Estimated by a model fitted to DFT

Crystal  Space group  Case  Method  Remark  Result
α-quartz SiO2  No. 154  Cu–S complex (Cu_Si–S_O)  estimated HSE06  shallow levels aren't counted  transition level above valence band (+1/-1) 2.43 eV
diamond cubic Si  Fd-3m  interstitial Cu next to interstitial Ni  ML-predicted HSE06  shallow levels aren't counted  transition level above valence band (+1/0) 0.97 eV
monoclinic HfO2  P21/c  Si on Hf's site next to interstitial Fe  ML-HSE06  shallow levels aren't counted  transition level above valence band (+2/+1) 2.6 eV
zinc-blende AlAs  F-43m  O on As's site next to interstitial Cl  estimated HSE06  shallow levels aren't counted  transition level above valence band (+2/0) 0.53 eV
beta-Ga2O3  No. 12  Cu–N complex (Cu_i–N_i)  ML-estimated HSE06  shallow levels aren't counted  transition level above valence band (+1/0) 2.41 eV
monoclinic ZrO2  No. 14  Nb–Mn complex (Nb_Zr–Mn_i)  ML-predicted HSE06  shallow levels aren't counted  transition level above valence band (+2/+1) 3.24 eV
w-AlN  -  Y–Cr complex (Y_Al–Cr_i)  ML-predicted HSE06  shallow levels aren't counted  transition level above valence band (+2/+1) 1.95 eV
quartz-type GeO2  -  N–Ni complex (N_O–Ni_i)  estimated HSE06  shallow levels aren't counted  transition level above valence band (0/-1) 4.04 eV
zinc blende InP  -  C–Li complex (C_P–Li_In)  ML-predicted HSE06  shallow levels aren't counted  transition level above valence band (+1/0) 0.12 eV
wurtzite GaN  P63mc  Br on N's site next to Sr on Ga's site  surrogate HSE06  shallow levels aren't counted  transition level above valence band (+2/+1) 0.04 eV
HfZrO4  Pc  Ta on Hf's site next to W on Hf's site, an ordered alloy  ML-estimated HSE06  shallow levels aren't counted  transition level above valence band (+2/+1) 3.34 eV
4H-SiC  No. 186  Bi–Ti complex (Bi_Si–Ti_Si)  ML-predicted HSE06  shallow levels aren't counted  transition level above valence band (+1/-1) 2.33 eV